crystal & symmetry & method & effective hole mass [m0] \\
\hline
BaSrYCl7 & #191 & ML-r²SCAN+rVV10 & 1.89 \\
Ba2CuUO6 & #87 & ML-r²SCAN+U & 2.12 \\
C2H8Ti3O10S2 & #14 & ML-r²SCAN+rVV10 & 7.1 \\
CuPdO3 & #12 & ML-r²SCAN+U & 3.5 \\
Ba4As2S & Fd-3m & ML-r²SCAN+rVV10 & 4.0 \\
Mn15O20Br6 & #225 & ML-r²SCAN+U & 3.6 \\
Y2Zn2Se5 & #12 & ML-r²SCAN+rVV10 & 0.72 \\
KZrVO5 & #15 & ML-r2SCAN & 2.89 \\